1. TiV2Cr2 (space group P21/m): ML-r2SCAN E_f 0.06 eV per atom
2. Zr₂Zn₂Cr₄Te₉S₃ (space group Imma): ML-r2SCAN+rVV10 E_f -0.78 eV per atom
3. BaHfTe3 (space group P2/m): ML-r2SCAN estimated Eg 0.00 eV
4. bilayer MgRh2S4: ML-r2SCAN+rVV10 (remark: this method failed a lab check) work of adhesion 0.378 J m⁻²
5. NiMnF₈ (space group P2/c): ML-r2SCAN+rVV10 incompressibility 34.2 GPa
6. a-Si–Sr–Ti–O–N (24 at.% Si, 14.9 at.% Sr, 2.5 at.% Ti, 40.5 at.% O and 18.2 at.% N): an ML model of a learned potential density ρ 3.44 g/cm³
7. YZrNi metallic glass (atomic ratio Y:Zr:Ni = 57:29:14): ML-r2SCAN (remark: a learned potential made the glass) density ρ 5.34 g/cm³
8. RhTe₂/Si(111), with Ga segregation: ML-r2SCAN interfacial energy 0.23 J m⁻²
9. NbSi₂ (niobium disilicide) (space group P6₃/mmc), interchange of one Si atom and one Nb atom, charge: 0: ML-r2SCAN close anti-site pair energy 4.05 eV
10. largely disordered Hf3Rh on amorphous Al2O3: ML-r2SCAN (remark: a learned potential made the glass) unrelaxed work of adhesion 4.09 J m⁻²
11. GdLuScH₃O₃ (space group Imm2): ML-r2SCAN static relative permittivity 15.8
12. CoNb2Se6 (space group C2/m): ML-r2SCAN+rVV10 rigidity modulus 22.1 GPa